Values estimated by a neural network for known or invented materials (not simulated directly).

| formula | symmetry | theory | mean phonon frequency [cm-1] |
|---|---|---|---|
| LaH2CP2O6 | C2/m, No. 12 | ML-r2SCAN+U | 700 |